Values estimated by a neural network for real and hypothetical materials:

Calculations on cubic Ti4Ta3Mn in Im-3m with ML-HSE yield a predicted band gap of 0.00 eV.
With ML-HSE, we obtain for cubic Na3GdSiH10 in P23 a predicted band gap of 3.57 eV.
With ML-HSE, we obtain for hexagonal KClO4 in P6222 a predicted band gap of 7.69 eV.
With ML-HSE, we obtain for LiCuVF7 in C2/c a predicted band gap of 3.20 eV.
Calculations on SrMgH4 in R3c with ML-HSE yield a predicted band gap of 3.91 eV.
With ML-HSE, we obtain for Cs3CrS4 in I-4 a predicted band gap of 1.25 eV.
With ML-HSE, we obtain for tetragonal Eu2Y2HO4TeF in I-4m2 a predicted band gap of 1.19 eV.
With ML-HSEsol, we obtain for orthorhombic BaMg16Cd15Te32 in F222 a predicted band gap of 2.22 eV.
With ML-HSE, we obtain for triclinic Ti19S20 in P1 a predicted band gap of 0.07 eV.
With ML-GW (G₀W₀@r2SCAN), we obtain for rhombohedral Bi2ZnTiMoO9 in R3 a predicted band gap of 3.45 eV.
With ML-HSE, we obtain for hexagonal Hf2Zr4Si4AgPd4 in P-6c2 a predicted band gap of 0.00 eV.
With ML-G0W0 with spin-orbit coupling, we obtain for monoclinic KNa2Ag3AsP in C2/c a predicted band gap of 1.16 eV.
With ML-HSE, we obtain for Pb2BiIn3S8 in C2/m a predicted band gap of 1.46 eV.
With ML-HSE, we obtain for hexagonal Y3BeCrS7 in P63 a predicted band gap of 2.14 eV.
With ML-HSE, we obtain for orthorhombic V2Ag2GePtO8 in Cmcm a predicted band gap of 2.39 eV.
With ML-HSE, we obtain for monoclinic K2ZnZrS4 in Cm a predicted band gap of 1.76 eV.